Estimates, from a fitted model

For each compound: ML-estimated stiffness coefficient C11 [GPa]; ML-estimated Young modulus [gigapascals]; ML-estimated thermal conductivity k [W/(m K)]; ML-estimated formation enthalpy [eV/atom]; ML-estimated volume per atom [Å³]
Cu2.9492Al0.727Ga0.1818Hf0.142 190, 150, 31.7, -0.19, 12.78
Mn2O 180, 160, 9.9, -1.16, 11.64
KAs4S6Br 37, 26, 1.06, -0.44, 25.2
PrCo2Sb2P 190, 150, 9.1, -0.71, 19.09
Nb0.68Mo0.32 320, 160, 72, -0.09, 17.11
Ca0.937Co0.063O 210, 180, 7.2, -3.14, 13.80
TbCu9Co4Si6 250, 210, 15.4, -0.31, 12.65
Ba12Zn17O29 150, 110, 2.61, -2.31, 15.33